Source of all values: a machine-learned model estimating the named method's output, not calculations or measurements. Some random noise has been added.

If estimated HSE06 is used for a complex of one vacancy and three S on adjoining lattice sites in Si after capturing an interstitial Cl atom, the resulting incremental binding energy (separate cluster and interstitial minus the combined complex, all neutral) is 4.52 eV.
The estimated HSE06 interstitial trapping energy (energy before capture minus energy after, neutral charge states throughout) for a cluster of two Be substituted next to a vacancy in Ge (Fd-3m) with the Zn interstitial attached is 3.8 eV.
In estimated HSE06, the interstitial-to-cluster binding energy associated with a single Li interstitial attached to a single Se4V defect in germanium (remark: all defects neutral) is 1.0 eV.
What does estimated HSE06 give for the sequential binding energy (energy with which the preformed neutral cluster holds one further neutral interstitial) of the Sc_i defect held at a vacancy decorated with three Al on adjacent substitutional sites in silicon? about 1.81 eV.
With the estimated HSE06 functional, the trapping energy (energy released when the neutral cluster binds one more neutral interstitial) for the complex formed when interstitial Nb joins a vacancy whose nearest neighbours include one N in Ge works out to 4.2 eV.
Based on estimated HSE06, the stepwise interstitial binding energy for one Co atom in an interstitial position trapped by a monovacancy with three Ga substituted in its first shell in Si (remark: all defects neutral) is estimated at about 2.0 eV.
Within estimated HSE06, the capture energy (drop in energy on adding one neutral interstitial to the neutral cluster) for interstitial Mo added to a complex of one vacancy and two Sn on adjoining lattice sites in Si comes to 2.6 eV.
Method: estimated HSE06; property: defect-pair binding energy; structure: the first-neighbour pair formed by Mn at a site normally held by Ge and Te at a site normally held by Ge in Ge (remark: all defects neutral); value: 2.10 eV.
Question: For Na substituting for Ge with Br at a site normally held by Si as its nearest neighbour in SiGe, ordered as zinc blende (the real alloy is random) (remark: all defects neutral), what is the defect-pair binding energy in estimated HSE06? Answer: about 3.7 eV.
